{"formula": "Na2CdGeSeS3", "sg": "Cm, no. 8", "case": "point defect Na_i", "xc": "an ML model of the study of a defect (r²SCAN, against HSE06's band edges)", "remark": "further charges may be stable", "defect formation energy (DFE) with E_F at the center of the band gap, under defect-favoring growth conditions [eV]": 0.51}
{"formula": "ScSbSe3", "sg": "R3m, no. 160", "case": "point defect N_Se, in the growth environment that most promotes this defect", "xc": "ML-r²SCAN+rVV10 with HSE06 band edges", "remark": "further charges may be stable", "E_form (E_F at midgap) [eV]": 1.41}
{"formula": "LiTaO2", "sg": "P63/mmc, no. 194", "case": "point defect H_i", "xc": "an ML model of the study of a defect (r²SCAN+rVV10, against HSE06's band edges)", "remark": "further charges may be stable", "defect formation energy (DFE) with E_F at the center of the band gap, under defect-favoring growth conditions [eV]": 2.92}
{"formula": "GaAl7N8", "sg": "Cm", "case": "Sc on Al's site", "xc": "an ML model of the study of a defect (r²SCAN, against HSE06's band edges)", "remark": "further charges may be stable", "defect formation energy (DFE) with E_F at the center of the band gap, under defect-favoring growth conditions [eV]": 1.32}
{"formula": "Re3HS4", "sg": "C2/m, no. 12", "case": "point defect F_S, in the growth environment that most promotes this defect", "xc": "ML-r²SCAN with HSE06 band edges", "remark": "further charges may be stable", "E_form (E_F at midgap) [eV]": 1.72}
{"formula": "Zn2P2O7", "sg": "C2/m", "case": "Au on Zn's site, in the growth that favours it most", "xc": "ML-r²SCAN with HSE06 band edges", "remark": "further charges may be stable", "E_form (E_F at midgap) [eV]": 1.33}
{"formula": "MgCdZn2S4", "sg": "P-4m2, no. 115", "case": "point defect P_S", "xc": "an ML model of the study of a defect (r²SCAN, against HSE06's band edges, with one trapped carrier's self-interaction removed)", "remark": "further charges may be stable", "defect formation energy (DFE) with E_F at the center of the band gap, under defect-favoring growth conditions [eV]": 1.20}
{"formula": "CaAl2O4", "sg": "Pnma", "case": "N on O's site", "xc": "an ML model of the study of a defect (r²SCAN, against HSE06's band edges)", "remark": "further charges may be stable", "defect formation energy (DFE) with E_F at the center of the band gap, under defect-favoring growth conditions [eV]": 1.38}
{"formula": "ZnTeO3", "sg": "Pnma", "case": "Rh on Zn's site", "xc": "an ML model of the study of a defect (r²SCAN+rVV10, against HSE06's band edges, with one trapped carrier's self-interaction removed)", "remark": "further charges may be stable", "defect formation energy (DFE) with E_F at the center of the band gap, under defect-favoring growth conditions [eV]": 0.67}
{"formula": "Y2SiO5", "sg": "P21/c", "case": "Zr on Y's site, in the growth that favours it most", "xc": "ML-r²SCAN with HSE06 band edges", "remark": "further charges may be stable", "E_form (E_F at midgap) [eV]": -0.36}
{"formula": "In7BN8", "sg": "Cm, no. 8", "case": "point defect Pt_In", "xc": "an ML model of the study of a defect (r²SCAN, against HSE06's band edges)", "remark": "further charges may be stable", "defect formation energy (DFE) with E_F at the center of the band gap, under defect-favoring growth conditions [eV]": 4.05}
{"formula": "Nb2SiTe4", "sg": "P21/c, no. 14", "case": "point defect Se_Te, in the growth environment that most promotes this defect", "xc": "ML-r²SCAN+rVV10 with HSE06 band edges", "remark": "further charges may be stable", "E_form (E_F at midgap) [eV]": 0.14}
{"formula": "TiO2", "sg": "P42/mnm", "case": "Ta on Ti's site, in the growth that favours it most", "xc": "ML-r²SCAN with HSE06 band edges", "remark": "further charges may be stable", "E_form (E_F at midgap) [eV]": -0.78}
{"formula": "MgIn2SiN4", "sg": "I-42m, no. 121", "case": "Si-site vanadium", "xc": "an ML model of the study of a defect (r²SCAN, against HSE06's band edges)", "remark": "further charges may be stable", "defect formation energy (DFE) with E_F at the center of the band gap, under defect-favoring growth conditions [eV]": -0.45}
{"formula": "Ga4AsP3", "sg": "P-43m, no. 215", "case": "point defect C_As, in the growth environment that most promotes this defect", "xc": "ML-r²SCAN with HSE06 band edges", "remark": "further charges may be stable", "E_form (E_F at midgap) [eV]": 1.09}
{"formula": "ScAlO3", "sg": "Cmc21, no. 36", "case": "point defect Cl_O, in the growth environment that most promotes this defect", "xc": "ML-r²SCAN with HSE06 band edges", "remark": "further charges may be stable", "E_form (E_F at midgap) [eV]": 0.84}